K3ZnBr5 [I4/mcm] was studied in ML-r²SCAN+rVV10, where its energy distance from the lowest conduction band to the next equals 1.1 eV.